Values estimated by a neural network for possibly hypothetical materials (not simulated directly):

Q: What does ML-DFT-r2SCAN give for YIrPtGe2 in P4/nmm?
A: The resistivity × MFP, worst axis is 47.1 ×10⁻¹⁶ Ω m².

Task: estimate the ML-DFT-r2SCAN result for As2Au4Na in R-3m, no. 166.
Answer: resistivity × MFP, worst axis 115 ×10⁻¹⁶ Ω m²

Q: What does ML-DFT-r2SCAN give for Mn13S24 in P-1?
A: The resistivity × MFP, worst axis is 138 ×10⁻¹⁶ Ω m².

Task: estimate the ML-DFT-r2SCAN result for Ga5NbVZn in P21/c, no. 14.
Answer: resistivity × MFP, worst axis 42.0 ×10⁻¹⁶ Ω m²

Task: estimate the ML-DFT-r2SCAN result for La7Al9Co3Sn6Pd2 in P-6m2.
Answer: resistivity × MFP, worst axis 68 ×10⁻¹⁶ Ω m²

Task: estimate the ML-DFT-r2SCAN result for ScZr2Zn3 in P4/mmm.
Answer: resistivity × MFP, worst axis 25.4 ×10⁻¹⁶ Ω m²

Q: What does ML-DFT-r2SCAN give for GdPt2Ge in Cmcm?
A: The resistivity × MFP, worst axis is 29.4 ×10⁻¹⁶ Ω m².

Task: estimate the ML-DFT-r2SCAN result for BaPt5Ga3 in Cmcm.
Answer: resistivity × MFP, worst axis 29.9 ×10⁻¹⁶ Ω m²

Q: What does ML-DFT-r2SCAN give for AcNb4O6 in P4/mmm?
A: The resistivity × MFP, worst axis is 34.8 ×10⁻¹⁶ Ω m².

Task: estimate the ML-r²SCAN+rVV10 result for As5LaY4 in P-3, no. 147.
Answer: resistivity × MFP, worst axis 192 ×10⁻¹⁶ Ω m²

Task: estimate the ML-DFT-r2SCAN result for Ge3In4SnSr2 in P-4m2, no. 115.
Answer: resistivity × MFP, worst axis 130 ×10⁻¹⁶ Ω m²

Q: What does ML-DFT-r2SCAN give for Ag2Ba6Ir in P21/c, no. 14?
A: The resistivity × MFP, worst axis is 63 ×10⁻¹⁶ Ω m².

Q: What does ML-DFT-r2SCAN give for BaLaRu10 in Pmmm?
A: The resistivity × MFP, worst axis is 20.7 ×10⁻¹⁶ Ω m².

Task: estimate the ML-DFT-r2SCAN result for Zr2Co2Pt2IrAl in P-4m2.
Answer: resistivity × MFP, worst axis 30.8 ×10⁻¹⁶ Ω m²

Q: What does ML-DFT-r2SCAN give for In2Ni3Ir3Pt4 in R-3m?
A: The resistivity × MFP, worst axis is 23.8 ×10⁻¹⁶ Ω m².

Task: estimate the ML-DFT-r2SCAN result for Ge4Ni7 in P-6m2, no. 187.
Answer: resistivity × MFP, worst axis 16.2 ×10⁻¹⁶ Ω m²